Values estimated by a neural network for real and hypothetical materials.

* In8FeMn3Cu4O20 (P-6m2): ML-r2SCAN+U, with HSE06's ε∞ static dielectric constant ε_0 11
* amorphous GaSiSeS (atomic ratio Ga:Si:Se:S = 36:10:22:32): ML-r2SCAN+D3 (remark: a learned potential made the glass) ΔE_form -0.6 eV/atom